Surrogate-model predictions

Cu(111) [Fm-3m]/ScGe(010) [Cmcm] junction; ML-estimated r2SCAN+rVV10; interfacial work of separation 2.32 J m-2
Os(10-10) [P63/mmc]/In4Se3(010) [Pnnm] junction; ML-estimated r2SCAN+rVV10 (remark: this method failed a lab check: work of separation); interfacial work of separation 1.62 J m-2
CuAlO2(10-10) [P63/mmc]/HgCdO2(11-1) [C2/m] junction; ML-estimated r2SCAN+rVV10; interfacial work of separation 0.78 J m-2
TbHg(100) [Pm-3m]/AlAs(100) [F-43m] junction; ML-estimated r2SCAN+rVV10 (remark: this method failed a lab check: work of separation); interfacial work of separation 2.75 J m-2
Tm(10-11) [P63/mmc]/MgAl2Se4(0001) [R-3m] junction; ML-estimated r2SCAN+rVV10 (remark: this method failed a lab check: work of separation); interfacial work of separation 1.27 J m-2
CsF(110) [Fm-3m]/GeO2(110) [P42/mnm] junction; ML-estimated r2SCAN+rVV10; interfacial work of separation 0.55 J m-2
Be(10-10) [P63/mmc]/Sr2PdO3(001) [Immm] junction; ML-estimated r2SCAN+rVV10 (remark: this method failed a lab check: work of separation); interfacial work of separation 1.91 J m-2
CeO2(110) [Fm-3m]/ZnO(11-20) [P63mc] junction; ML-estimated r2SCAN+rVV10; interfacial work of separation 1.09 J m-2
P4/mmm CoPt(100) on Pm-3m K3AuO(110); ML-estimated r2SCAN+rVV10 (remark: this method failed a lab check: work of separation); interfacial work of separation 1.59 J m-2
ScPtSb(110) [F-43m]/ZnS(110) [F-43m] junction; ML-estimated r2SCAN+rVV10; interfacial work of separation 0.91 J m-2
V(110)/IrSi(011) stack; ML-estimated r2SCAN+rVV10 (remark: this method has passed no lab check, and failed one on pairs that react); interfacial work of separation 4.64 J m-2
Cu3Au(100) [Pm-3m]/TiW(111) [Fd-3m] [bcc (111)] junction; ML-estimated r2SCAN+rVV10; interfacial work of separation 4.07 J m-2
Ho(10-11) [P63/mmc]/Mo5Si3(100) [I4/mcm] junction; ML-estimated r2SCAN+rVV10; interfacial work of separation 3.5 J m-2
BaTiO3(100) [Amm2]/AlP(100) [F-43m] junction; ML-estimated r2SCAN+rVV10; interfacial work of separation 1.87 J m-2
Os(0001) [P63/mmc]/ThNi2(0001) [P6/mmm] junction; ML-estimated r2SCAN+rVV10; interfacial work of separation 4.62 J m-2
P-3m1 La2O2S(01-11) on R-3m RbTbS2(10-11); ML-estimated r2SCAN+rVV10; interfacial work of separation 0.76 J m-2
WP2(010) [Cmc21]/K2PtS2(011) [Immm] junction; ML-estimated r2SCAN+rVV10 (remark: this method failed a lab check: work of separation); interfacial work of separation 0.41 J m-2
YSe(100) [Fm-3m]/Ba2NF(0001) [R-3m] junction; ML-estimated r2SCAN+rVV10 (remark: this method failed a lab check: work of separation); interfacial work of separation 0.97 J m-2
Nb2C(100) [Pnma]/SrMoO4(101) [I41/a] junction; ML-estimated r2SCAN+rVV10 (remark: this method failed a lab check: work of separation); interfacial work of separation 1.85 J m-2
R-3 BiI3(01-12) on Fddd RuGa2(010); ML-estimated r2SCAN+rVV10; interfacial work of separation 1.02 J m-2
ScSe(100) [Fm-3m]/Ag2SiO3(001) [P212121] junction; ML-estimated r2SCAN+rVV10 (remark: this method failed a lab check: work of separation); interfacial work of separation 2.05 J m-2
La(0001) [P63/mmc]/Ti6Ge5(010) [Ibam] junction; ML-estimated r2SCAN+rVV10; interfacial work of separation 2.66 J m-2
C2/m Ni3Sn4(001) on Im-3m Na(111); ML-estimated r2SCAN+rVV10; interfacial work of separation 1.06 J m-2
Li(111) [Im-3m]/Nb3B2(110) [P4/mbm] junction; ML-estimated r2SCAN+rVV10; interfacial work of separation 2.73 J m-2